AlAuPd (P-62m) by ML-DFT-r2SCAN → plasma frequency 5.42 eV
CoGa2P3 (Cc), P vacancy by ML-DD-RSH-CAM (remark: further charges may be stable) → transition level above valence band (+1/0) 0.69 eV